Machine-learning estimates, not calculations

surrogate r²SCAN+rVV10 predicts that Ni₃S₂ (101̄1) on a cubic GaN (100) substrate (remark: this method failed a lab check: work of separation) has a work of separation per unit area of 2.12 J/m2. surrogate r²SCAN+rVV10 gives Al (111) on a MgGeAs₂ (110) substrate (remark: this method failed a lab check: work of separation) a work of separation per unit area of 0.99 J/m2. surrogate r²SCAN+rVV10 gives TiH₂ (112) on a Ca₄P₂O (001) substrate (remark: this method failed a lab check: work of separation) a work of separation per unit area of 1.64 J/m2. surrogate r²SCAN+rVV10 gives PtGe (011) on a Tm (101̄0) substrate a work of separation per unit area of 3.97 J/m2.